Output of a DFT surrogate:

Rh2MoMg intermetallic (space group P4/mmm, No. 123) by ML-r²SCAN => electrical resistivity times electron MFP 8.2 ×10⁻¹⁶ Ω m²
Sr5MnNiB2Pt (space group Cmcm, No. 63) by ML-r²SCAN => interband ε2 at 1.25 eV 15.9
Au4I3Br (space group Cmm2, No. 35) by ML-r²SCAN+rVV10 shifted to the HSE06 gap => direct absorption onset at α = 10 μm⁻¹ 3.26 eV
manganese cobalt gold oxide MnCo3Au8O16 (space group R3m, No. 160) by ML-r²SCAN => magnon energy bandwidth 42 meV
SrLaCrTiO6 (space group Pc, No. 7) by ML-r²SCAN+U => magnetic transition temperature (MFA) 29 K
lutetium ruthenium phosphide LuRuP (space group P4/nmm, No. 129) by ML-r²SCAN => spectral extent of optical hyperbolicity 0.000 eV
Ca2Mn2CuSb2O2 (space group I-4m2, No. 119) by ML-r²SCAN => electron spin polarisation at εF 27 %
cerium iron phosphide CeFe2P2 (space group C2/m, No. 12) by ML-r²SCAN => Re(ε) at 633 nm 2.3
potassium scandium telluride K2Sc6Te9 (space group P-31m, No. 162) by ML-r²SCAN+rVV10 => Poisson's ratio 0.237
Tl3AsSe4 (space group Pnma, No. 62) by ML-r²SCAN => stiffness matrix element C44 6.4 GPa
KRhS3O6Cl4 (space group Pnma, No. 62) by ML-r²SCAN+rVV10 => B/G 2.29
MgZr3Au2Se5S5 (space group P212121), Be on Au's site by ML-r²SCAN+rVV10, against HSE06's band edges => depth of the deepest CTL from the closest band edge 0.287 eV